Within ML-r2SCAN+rVV10, Ca20Bi5Sb3As2S5 (Cmcm, orthorhombic) is found to have an energy of formation of -1.51 eV per atom.
Within ML-r2SCAN on a learned potential's paths, V(Te) migration in Zn3HgTe4 (I-42m, tetragonal) (ion charge: -2, path: the easiest) is found to have a migration barrier of 1.41 eV.
Si2N2O(110) [Cmc2_1] with a Li2S(111) [Fm-3m] overlayer was studied in ML-r2SCAN+rVV10 (remark: this method failed a lab check), where its work of separation equals 1.33 J/m².
Within ML-r2SCAN+rVV10, bilayer Zr2Se3O10 (remark: this method failed a lab check) is found to have a work of separation of 0.383 J/m².
InAs0.5625P0.4375/GaSb on GaAs(001) was studied in ML-HSE06 + SOC (remark: this method failed a lab check), where its hole barrier from the first layer into the second equals -1.00 eV.
Within ML-r2SCAN+rVV10, the (10-12) Cd2In2TeSe4 surface (P-3m1, trigonal) is found to have a work function of 4.82 eV.
Pt3AsSe5 (P31m, trigonal) was studied in ML-r²SCAN, where its plasma frequency equals 3.18 eV.
Within ML-r2SCAN on a learned potential's paths, La migration by the interstitial mechanism in LaNi2Ga3 (P6/mmm) (path: the easiest) is found to have a migration barrier of 0.95 eV.
BaCoF4 (Cc, monoclinic) was studied in ML-PBEsol+U (remark: without LO-TO splitting), where its top optical phonon equals 473 cm⁻¹.
the (011) K2LaCeS4 surface (P2/m, monoclinic) was studied in ML-r2SCAN+rVV10, where its surface energy equals 0.60 J/m².
Within ML-r2SCAN+rVV10 with HSE06 band edges, Ce(001)/CaO(001) (rock salt structure) is found to have an electron barrier of 1.14 eV.
Within ML-r2SCAN+rVV10, ytterbium(II) sulfide (Fm-3m, cubic) is found to have a predicted band gap of 0.00 eV.
Ta(110)/BaF2(111) (fluorite structure) was studied in ML-r2SCAN+rVV10 with HSE06 band edges, where its electron barrier equals 2.36 eV.
Within ML-r²SCAN, Hf2NiPdRu2Al2 (P-4m2, tetragonal) is found to have an energy of formation of -0.77 eV per atom.
Within ML-r²SCAN, F3Au3Zn2 (Cmcm) is found to have a plasma frequency of 3.78 eV.
Within ML-r2SCAN+rVV10, the (0001) barium titanium oxide surface (R3m, rhombohedral) is found to have an ionization potential of 4.38 eV.